crystal, symmetry, case, functional, lattice thermal diffusivity (D_lat) [mm²/s]
orthorhombic Rb2IrOCl5, "Cmcm, no. 63", at a temperature of 300 K, ML-r2SCAN+rVV10, 0.333
CsLiF2, C2/c, at 300 K, ML-r2SCAN+rVV10, 0.48
orthorhombic LaY7O12, "I212121, no. 24", at a temperature of 300 K, ML-DFT-r2SCAN, 3.81
trigonal Zr2Hg2Br3Cl9, "P-31c, no. 163", at a temperature of 300 K, ML-r2SCAN+rVV10, 0.353
hexagonal Er6Sb2Te3Se9, "P63/mmc, no. 194", at a temperature of 300 K, ML-r2SCAN+rVV10, 0.93
LiNiPO4, Cc, at 300 K, ML-r2SCAN+U, 2.54
rhombohedral Re6GaAs13, "R3m, no. 160", at a temperature of 300 K, ML-r2SCAN+rVV10, 5.1
monoclinic InAl2CrSe6, "C2/c, no. 15", at a temperature of 300 K, ML-DFT-r2SCAN, 1.20